AgInTeSe [Cc], neutral Ag vacancy, Ag-rich by ML-r2SCAN+rVV10 → E<sub>f</sub> 0.5 eV
Mg-Pt compound MgPt<sub>3</sub> [I4/mmm], neutral Mg vacancy, Mg-rich limit by ML-DFT-r2SCAN → E<sub>f</sub> 3.2 eV
magnesium mercury sulfide Mg<sub>2</sub>HgS<sub>3</sub> [Fdd2], neutral Hg vacancy, Hg-rich limit by ML-DFT-r2SCAN → E<sub>f</sub> 3.3 eV
Sr-Fe-Zn compound SrFe<sub>2</sub>Zn<sub>3</sub> [P6/mmm], neutral Zn vacancy, Zn-rich limit by ML-DFT-r2SCAN → E<sub>f</sub> 1.2 eV
MnSbO<sub>5</sub> [P-1], neutral O vacancy, O-rich limit by ML-DFT-r2SCAN → E<sub>f</sub> 1.2 eV
Ta5NbGa4Li2Al4As2 [Amm2], neutral Li vacancy, Li-rich by ML-DFT-r2SCAN → E<sub>f</sub> 0.7 eV
molybdenum cobalt germanide Mo<sub>3</sub>CoGe<sub>8</sub> [C2/m], neutral Mo vacancy, Mo-rich limit by ML-DFT-r2SCAN → E<sub>f</sub> 2.0 eV
Ba-Ag compound Ba<sub>5</sub>Ag<sub>3</sub> [I4/mcm], neutral Ba vacancy, Ba-rich limit by ML-DFT-r2SCAN → E<sub>f</sub> 0.8 eV
AgCd2AlS4 [Pmn21], neutral Cd vacancy, Cd-rich by ML-DFT-r2SCAN → E<sub>f</sub> 3.9 eV
lutetium telluride Lu<sub>3</sub>Te<sub>4</sub> [Cmmm], neutral Lu vacancy, Lu-rich limit by ML-DFT-r2SCAN → E<sub>f</sub> 1.3 eV
lanthanum scandium chromium carbide La<sub>6</sub>Sc<sub>2</sub>Cr<sub>7</sub>C<sub>12</sub> [P3m1], neutral La vacancy, La-rich limit by ML-DFT-r2SCAN → E<sub>f</sub> 2.6 eV
AgSc<sub>3</sub>Sb<sub>2</sub>Te<sub>2</sub> [I2<sub>1</sub>2<sub>1</sub>2<sub>1</sub>], neutral Ag vacancy, Ag-rich limit by ML-r2SCAN+rVV10 → E<sub>f</sub> 0.1 eV
BaSiMoO<sub>6</sub> [P312], neutral O vacancy, O-rich limit by ML-DFT-r2SCAN → E<sub>f</sub> 3.3 eV
lithium zinc vanadate [P-1], neutral vacant oxygen site (Va_O), O-rich by ML-r2SCAN+U → E<sub>f</sub> 4.7 eV
Sc-Co-Ga compound ScCo<sub>2</sub>Ga<sub>3</sub> [P6/mmm], neutral Ga vacancy, Ga-rich limit by ML-DFT-PBEsol → E<sub>f</sub> 1.8 eV
barium aluminum oxide BaAl<sub>2</sub>O<sub>4</sub> [P2<sub>1</sub>], neutral Ba vacancy, Ba-rich limit by ML-DFT-r2SCAN → E<sub>f</sub> 10.7 eV
scandium aluminum nitride Sc<sub>3</sub>AlN<sub>4</sub> [P3m1], neutral N vacancy, N-rich limit by ML-DFT-r2SCAN → E<sub>f</sub> 3.1 eV
Ni7CaSi8 [P-1], neutral Ca vacancy, Ca-rich by ML-DFT-r2SCAN → E<sub>f</sub> 2.9 eV
TiVGeSi3 [P3112], neutral Si vacancy, Si-rich by ML-DFT-r2SCAN → E<sub>f</sub> 1.8 eV
Ac4Ti3O12 [R-3], neutral O vacancy, O-rich by ML-DFT-r2SCAN → E<sub>f</sub> 6.1 eV
hafnium zirconium tin carbide HfZr<sub>3</sub>Sn<sub>2</sub>C<sub>2</sub> [I4/mmm], neutral Zr vacancy, Zr-rich limit by ML-DFT-r2SCAN → E<sub>f</sub> 4.2 eV
TeWRe2 [Fm-3m], neutral Te vacancy, Te-rich by ML-DFT (LDA) → E<sub>f</sub> 1.1 eV
palladium platinum selenide PdPtSe<sub>2</sub> [P-4m2], neutral Pt vacancy, Pt-rich limit by ML-DFT-r2SCAN → E<sub>f</sub> 1.4 eV
Ca-Mg-Zn compound Ca<sub>3</sub>Mg<sub>8</sub>Zn<sub>3</sub> [Immm], neutral Zn vacancy, Zn-rich limit by ML-DFT-r2SCAN → E<sub>f</sub> 0.8 eV
strontium nickel copper germanide SrNiCuGe [R3m], neutral Ni vacancy, Ni-rich limit by ML-DFT-r2SCAN → E<sub>f</sub> 0.6 eV
scandium zinc phosphide Sc<sub>3</sub>ZnP [Pm-3m], neutral Sc vacancy, Sc-rich limit by ML-DFT-r2SCAN → E<sub>f</sub> 1.8 eV
Ga<sub>2</sub>CuSi<sub>2</sub>N<sub>5</sub> [Cc], neutral Cu vacancy, Cu-rich limit by ML-DFT-r2SCAN → E<sub>f</sub> 0.1 eV
Hg<sub>5</sub>Mg<sub>15</sub>Te<sub>4</sub>Se<sub>4</sub>S<sub>12</sub> [P3m1], neutral Se vacancy, Se-rich limit by ML-r2SCAN+rVV10 → E<sub>f</sub> 1.8 eV
Si6Sn9N20 [Fd-3m], neutral Sn vacancy, Sn-rich by ML-DFT-r2SCAN → E<sub>f</sub> 5.7 eV
Cu<sub>2</sub>SiO<sub>4</sub> [I4<sub>1</sub>/amd], neutral O vacancy, O-rich limit by ML-DFT-r2SCAN → E<sub>f</sub> 3.9 eV
GaAl<sub>3</sub>P<sub>12</sub>N<sub>24</sub> [Pna2<sub>1</sub>], neutral Ga vacancy, Ga-rich limit by ML-r2SCAN+rVV10 → E<sub>f</sub> 6.5 eV
La2Dy3Bi5Se9S6 [Cc], neutral Se vacancy, Se-rich by ML-r2SCAN+rVV10 → E<sub>f</sub> 2.2 eV